Estimated by a model fitted to DFT

cubic ZrRh3 (100) grown on orthorhombic BiInO3 (110)
functional: ML-predicted r2SCAN+rVV10
remark: this method failed a lab check: work of separation
work of separation: 1.66 J/m²

Pmmn CuTe(001) on Fm-3m Li2S(110)
functional: ML-predicted r2SCAN+rVV10
remark: this method failed a lab check: work of separation
work of separation: 0.27 J/m²

Be (0001) deposited on Ca-terminated CaZrO3 (010) (orthorhombic perovskite structure)
functional: ML-predicted r2SCAN+rVV10
remark: this method failed a lab check: a work of adhesion's change between two substrates
work of separation: 1.31 J/m²

P41212 SiO2(101) on R-3m Ba3As2O8(0001)
functional: ML-predicted r2SCAN+rVV10
work of separation: 0.9 J/m²

Rh (001) deposited on YAlO3 (010) (orthorhombic perovskite structure)
functional: ML-predicted r2SCAN+rVV10
remark: this method failed a lab check: a work of adhesion's change between two substrates
work of separation: 2.38 J/m²

Pm-3n Mo3Ga(110) on Fm-3m ThN(100)
functional: ML-predicted r2SCAN+rVV10
work of separation: 3.13 J/m²

cubic SrHg (111) grown on cubic TiIr3 (111)
functional: ML-predicted r2SCAN+rVV10
work of separation: 2.59 J/m²

R-3m B6P(0001) on Pnma SrZnO2(001)
functional: ML-predicted r2SCAN+rVV10
work of separation: 2.93 J/m²

Pm-3m ZrRh3(111) on R-3 ZnPtF6(01-12)
functional: ML-predicted r2SCAN+rVV10
remark: this method failed a lab check: work of separation
work of separation: 1.55 J/m²

R-3 MgTiO3(01-12) on Pna21 CdP2(100)
functional: ML-predicted r2SCAN+rVV10
work of separation: 0.86 J/m²

half-Heusler LiZnN (110) grown on orthorhombic GeAsSe (001)
functional: ML-predicted r2SCAN+rVV10
work of separation: 0.48 J/m²

fcc Au (100) grown on tetragonal HfSiS (001)
functional: ML-predicted r2SCAN+rVV10
work of separation: 0.84 J/m²

orthorhombic CaAg (111) grown on cubic Th3P4 (110)
functional: ML-predicted r2SCAN+rVV10
remark: this method failed a lab check: work of separation
work of separation: 1.54 J/m²

CuAu (101) deposited on Sc-terminated ScB2 (0001) (aluminium diboride structure)
functional: ML-predicted r2SCAN+rVV10
remark: this method has passed no lab check, and failed one on pairs that react
work of separation: 3.44 J/m²

Pm-3m ScPt3(100) on P6/mmm TiB2(10-11)
functional: ML-predicted r2SCAN+rVV10
work of separation: 4.18 J/m²

rhombohedral LiPb (10-11) grown on cubic BN (110)
functional: ML-predicted r2SCAN+rVV10
remark: this method failed a lab check: work of separation
work of separation: 1.1 J/m²